B6WO12 (space group R-3), (0001) surface plane by ML-DFT-r2SCAN → γ_surf 0.3 J/m²